The following values are all machine-learning estimates of the named functional's results, rather than calculations or measurements. Some random noise has been added.

The ML-predicted HSE06 hybrid DFT data give the interstitial trapping energy (energy before capture minus energy after, neutral charge states throughout) for the defect in diamond-cubic Ge (Fd-3m) made by adding a single Ta interstitial to a vacancy decorated with three Ga on adjacent substitutional sites as 2.83 eV.
For the binding energy (positive if they attract) (between neutral defects) of the Zr–Mo complex (Zr(Si)–Mo(Si)) in Si-I, ML-predicted HSE06 hybrid DFT yields 2.22 eV.
ML-predicted HSE06 hybrid DFT | the defect in diamond-cubic Ge (Fd-3m, no. 227) made by adding an interstitial Ag atom to a cluster of four Bi substituted next to a vacancy | interstitial binding energy (relative to the existing neutral cluster and a distant neutral interstitial, positive if bound) | about 0.85 eV
The binding energy (positive if they attract) (between neutral defects) obtained with ML-predicted HSE06 hybrid DFT for Pd in an interstitial position next to Ta on the Si site (Pd(i)–Ta(Si)) in zinc blende SiGe (an ordered alloy) is 1.35 eV.
The ML-predicted HSE06 hybrid DFT prediction for the pair binding energy (neutral defects, positive if bound) of P on Si's site next to W on Si's site in diamond cubic Si (Fd-3m) is 1.9 eV.
Note on the defect in diamond cubic Si (Fd-3m) made by adding one Cr atom in an interstitial position to the vacancy-dopant cluster Al3V: trapping energy (energy released when the neutral cluster binds one more neutral interstitial) with ML-predicted HSE06 hybrid DFT is about 2.2 eV.
Going by ML-predicted HSE06 hybrid DFT, the binding energy Eb for neutral defects (isolated defects minus complex) for Ba on Ge's site next to Ca on Ge's site in diamond-cubic Ge (Fd-3m) should be about 2.8 eV.
Going by ML-predicted HSE06 hybrid DFT, the complex binding energy (energy cost of separating the pair) for neutral defects for the Hf-Co pair (Hf<sub>i</sub>–Co<sub>i</sub>) in zinc-blende Si<sub>0.5</sub>Ge<sub>0.5</sub> (ordered mixed crystal) should be 1.7 eV.
The short answer is that the ML-predicted HSE06 hybrid DFT pairing energy (neutral pair from neutral constituents, positive means attraction) for Mn on Ge's site next to interstitial Zr in diamond-cubic Ge (Fd-3m) is 2.5 eV.
ML-predicted HSE06 hybrid DFT predicts the interstitial trapping energy (energy before capture minus energy after, neutral charge states throughout) for diamond-cubic germanium (Fd-3m) containing the Cr_i defect attached to a vacancy decorated with three Sb on adjacent substitutional sites to be 2.0 eV.
[ML-predicted HSE06 hybrid DFT] The complex binding energy for neutral defects (positive = bound) for interstitial Co next to interstitial Zr in zinc-blende SiGe (F-43m, an ordered alloy) is 1.3 eV.
The ML-predicted HSE06 hybrid DFT number for the complex binding energy for neutral pair from neutral constituents (positive if bound) of Bi substituting for Si adjacent to Ca substituting for Si in zinc-blende SiGe (an ordered alloy) is about 1.0 eV.
What does ML-predicted HSE06 hybrid DFT give for the association energy for neutral pair from neutral constituents (energy cost of separating the pair) of the Fe(Si)–Ge(Si) pair in Si? 0.3 eV.
Applied to a dopant-vacancy complex of composition Sb2V in diamond-cubic Ge (Fd-3m) after capturing Ru at an interstitial site, ML-predicted HSE06 hybrid DFT gives the sequential binding energy (energy with which the preformed neutral cluster holds one further neutral interstitial) as 2.8 eV.
For a system consisting of a monovacancy with two B and one As substituted in its first shell in α-germanium (remark: all defects neutral), the ML-predicted HSE06 hybrid DFT total cluster binding energy is about 1.4 eV.
Next is the O interstitial paired with a Cu-for-Ge substitution in zincblende Si$_{0.5}$Ge$_{0.5}$ (ordered arrangement of the alloy atoms), where ML-predicted HSE06 hybrid DFT puts the pairing energy for neutral defects (isolated defects minus complex) at 0.8 eV.
The pair binding energy (neutral defects, > 0 is attractive) obtained with ML-predicted HSE06 hybrid DFT for a defect pair of interstitial Ru and Be on the Ge site (Ru_{i}–Be_{Ge}) in zinc blende SiGe (F-43m, #216, alloy with ordered site occupancy) is 2.2 eV.
Entry for the Fe_Si–Hf_i complex in diamond cubic Si (Fd-3m): ML-predicted HSE06 hybrid DFT binding energy (positive if they attract) (between neutral defects) = about 2.19 eV.
